- Rh2S3(001)/trigonal CaBr2(0001) stack: ML-r²SCAN+rVV10 with HSE06 band edges valence-band offset (film minus the substrate) 1.92 eV
- AlN(10-10)/PtO2(110) stack: ML-r²SCAN+rVV10 with HSE06 band edges valence-band offset (film minus the substrate) -0.44 eV
- trigonal Pr2O3(0001)/GaF3(0001) stack: ML-r²SCAN+rVV10 with HSE06 band edges (remark: 4f levels left out) valence-band offset (film minus the substrate) 4.37 eV
- WS2(0001)/SiB3(100) stack, fit 3: ML-r²SCAN+rVV10 with HSE06 band edges valence-band offset (film minus the substrate) 0.74 eV
- CrBr3(0001)/HfS2(0001) stack: ML-r²SCAN+rVV10 with HSE06 band edges valence-band offset (film minus the substrate) -0.60 eV
- F-43m ScPtSb(110) on Fm-3m K2Se(110): ML-r²SCAN+rVV10 with HSE06 band edges valence-band offset (film minus the substrate) 2.79 eV
- Pbca ZnSb(010) on P63/mmc AgCoO2(10-10): ML-r²SCAN+rVV10 with HSE06 band edges valence-band offset (film minus the substrate) 1.64 eV
- P-43m Cu3TaSe4(110) on Fd-3m Si(110), fit 3: ML-r²SCAN+rVV10 with HSE06 band edges valence-band offset (film minus the substrate) -0.69 eV
- CaPtO3(001)/Si(100) stack: ML-r²SCAN+rVV10 with HSE06 band edges valence-band offset (film minus the substrate) -1.18 eV
- Pm-3m SrTiO3(100) on I41/a CaMoO4(001): ML-r²SCAN+rVV10 with HSE06 band edges valence-band offset (film minus the substrate) 1.91 eV
- Bi12GeO20(110)/CaO2(001) stack: ML-r²SCAN+rVV10 with HSE06 band edges valence-band offset (film minus the substrate) 0.21 eV
- P-3m1 MgBe2N2(0001) on Fd-3m ZnRh2O4(100): ML-r²SCAN+rVV10 with HSE06 band edges valence-band offset (film minus the substrate) 0.50 eV
- InTaO4(110)/CuGaSe2(110) stack: ML-r²SCAN+rVV10 with HSE06 band edges valence-band offset (film minus the substrate) -3.00 eV
- ZnSe2(100)/SnO2(100) stack: ML-r²SCAN+rVV10 with HSE06 band edges valence-band offset (film minus the substrate) 3.01 eV
- SnO2(100)/SiGe(110) stack: ML-r²SCAN+rVV10 with HSE06 band edges valence-band offset (film minus the substrate) -3.28 eV
- CdGeAs2(101)/AuI(001) stack, fit 2: ML-r²SCAN+rVV10 with HSE06 band edges valence-band offset (film minus the substrate) 0.50 eV
- Ca2V2O7(101)/AlP(111)A stack: ML-r²SCAN+rVV10 with HSE06 band edges valence-band offset (film minus the substrate) -3.21 eV
- Pbam Ca2SnO4(101) on P63/mmc InGaO3(0001): ML-r²SCAN+rVV10 with HSE06 band edges valence-band offset (film minus the substrate) 0.40 eV
- TlAgTe(101)/InAs(110) stack: ML-r²SCAN+rVV10 with HSE06 band edges valence-band offset (film minus the substrate) 0.04 eV
- CaIn2P2(0001)/AgAlSe2(101) stack: ML-r²SCAN+rVV10 with HSE06 band edges valence-band offset (film minus the substrate) 1.34 eV
- Sr4As2O(001)/MgRh2O4(111) stack: ML-r²SCAN+rVV10 with HSE06 band edges valence-band offset (film minus the substrate) 1.79 eV
- TeO2(100)/La2Sn2O7(100) stack: ML-r²SCAN+rVV10 with HSE06 band edges valence-band offset (film minus the substrate) 0.43 eV
- CaF2(110)/Pb2O3(100) stack: ML-r²SCAN+rVV10 with HSE06 band edges valence-band offset (film minus the substrate) -3.17 eV
- ErAuSn(110)/CdTe(110) stack: ML-r²SCAN+rVV10 with HSE06 band edges (remark: 4f levels left out) valence-band offset (film minus the substrate) 1.48 eV